Predictions of a model fitted to DFT (not simulated directly)

Crystal & Space group & Case & Theory & Remark & Result \\
\hline
1L GeS/Al(111) interface & - & - & ML-r²SCAN+rVV10 & - & unrelaxed work of separation 0.58 J/m² \\
Be7 Mg1 Se4 Te4 & R3 & - & ML-r²SCAN+rVV10 & - & hole mass 0.61 m_e \\
Au11 Ga1 Y1 (2 0 1) surface & C2/m & - & ML-DFT (r2SCAN) & - & work function 4.79 eV \\
Al1 As1 Ge1 & Imm2 & - & ML-r²SCAN+rVV10 & - & bulk modulus 74 GPa \\
Ba3SbO6 & R-3 & (3-1-21) surface & ML-DFT (r2SCAN) & - & surface energy 0.50 J/m² \\
amorphous Si70Y23Mg7 oxynitride with 38% N & - & - & an ML model of a learned potential & - & density 3.36 g/cm³ \\
Ti$_{3}$Pd$_{5}$ on top of AlGaSb$_{2}$(001) & - & - & ML-DFT (r2SCAN) & - & interface energy 0.17 J/m² \\
amorphous As25Ga23Se25S27 & - & - & ML-r²SCAN+D3 & a learned potential made the glass & formation energy -0.34 eV/atom \\
Cu4CAs3 & P63/mmc & (10-12) surface & ML-DFT (PBEsol) & - & work function 4.81 eV \\
Al2 O5 Zr1 (1 0 3) surface & P-1 & from the bulk band edges & ML-DFT (r2SCAN) & - & ionization potential 7.44 eV \\
Au2 Ba11 O14 & P-1 & - & ML-r²SCAN+U & - & shear modulus 32.1 GPa \\
Mn1 O4 Te1 & P2/c & - & ML-r²SCAN+U & - & formation energy -1.49 eV per atom \\